A fitted model's guesses (not first-principles results):

1. BeP₂(120) surface (Pna2₁, no. 33): ML-r2SCAN+rVV10 ionization energy 5.3 eV